A fitted model's guesses for materials that may not exist (not simulated directly)

formula  space group  theory  result
HfBiSbO6  P42nm, No. 102  ML-HSE  ε_∞ 4.57
bismuth scandium oxide Bi3ScO6  R-3, No. 148  ML-HSE  ε_∞ 5.11
cesium indium platinum sulfide CsInPt2S4  Cm, No. 8  ML-r²SCAN  r2SCAN electronic dielectric constant 6.44
strontium copper tellurate (Sr2CuTeO6)  P-1, No. 2  ML-HSE  ε_∞ 3.81
KAsO2NH  R-3, No. 148  ML-r²SCAN+U  ε_∞ 2.61
Ca9Si6Te14O7  P21/c, No. 14  ML-r²SCAN  ε_∞ 5.91
Ba24W6TcSbO48  Fm-3m  ML-r²SCAN  r2SCAN electronic dielectric constant 4.13
gadolinium zinc arsenide GdZn3As3  P63/mmc, No. 194  ML-r²SCAN and r²SCAN+rVV10  ε_∞ 13.8
magnesium cadmium zinc selenide MgCdZn2Se4  Pc, No. 7  ML-r²SCAN  r2SCAN electronic dielectric constant 5.69
K2Cr2P2Au2O11  R-3m, No. 166  ML-HSE  ε_∞ 3.67
SmKP2Se6  P-31m, No. 162  ML-r²SCAN  ε_∞ 5.20
Sb2SiTe6  Cm, No. 8  ML-r²SCAN and r²SCAN+rVV10  ε_∞ 19.1
Fe2(PO4)Cl  C2/c  ML-r²SCAN+U and HSE06  ε_∞ 3.16
K6CdBr2Cl6  Fm-3m  ML-r²SCAN  r2SCAN electronic dielectric constant 2.38
SnHgNaRbO4  I-4, No. 82  ML-r²SCAN  r2SCAN electronic dielectric constant 3.65
zinc titanium oxide ZnTi4O8  Cm, No. 8  ML-HSE  ε_∞ 5.81